ThCoGeN [No. 129], (101)-oriented surface by ML-r2SCAN meta-GGA -> adsorption energy of S by r2SCAN -2.20 eV
Rh2AlCd2 [P-3m1], (01-11) surface by an ML model of the study of adsorption in HSE06 (starting from r2SCAN's structures) -> adsorption energy of OH by HSE06 -0.29 eV
YPt [No. 63], (010)-oriented surface by ML-r2SCAN meta-GGA -> adsorption energy of CO by r2SCAN -1.45 eV
Sr5V3O13 [No. 176], (10-11)-oriented surface by ML-RPBE -> adsorption energy of O by RPBE 2.03 eV
Sr2Mg16Al [R3m], (11-20) surface by ML-RPBE -> adsorption energy of O by RPBE -2.15 eV
Y3Ni2Rh4 [No. 2], (010)-oriented surface by ML-RPBE -> adsorption energy of OH by RPBE -1.64 eV
Zr4RhGa [I422], (112) surface by ML-RPBE -> adsorption energy of CO by RPBE -2.62 eV
Co4Rh2PdAu5 [No. 123], (001)-oriented surface by ML-RPBE -> adsorption energy of H by RPBE 0.18 eV